Machine-learning estimates, not calculations

| Compound | System | Method | Migration barrier [eV] |
|---|---|---|---|
| 4H-SiC | diffusion of the As_C-V_C complex, 1+ charge state | ML-estimated r2SCAN | 5.37 |